Within ML-r2SCAN meta-GGA, Zr₂Ni₂Sn (space group C2/c, No. 15) is found to have a daylight transmittance of a 10 nm film of 25.9 %.
LuIr₂Si₂ (space group I4/mmm, No. 139) was studied in ML-r2SCAN meta-GGA, where its maximum plasma frequency equals 5.57 eV.
Within ML-r2SCAN meta-GGA, Lu₃Mn₂CdIn₂Ni₄N₃ (space group P4/mmm, No. 123) is found to have a daylight transmittance of a 10 nm film of 32.2 %.
Sn₅C (space group Pmma, No. 51) was studied in ML-r2SCAN meta-GGA, where its ρ × λ (best axis) equals 44.5 ×10⁻¹⁶ Ω m².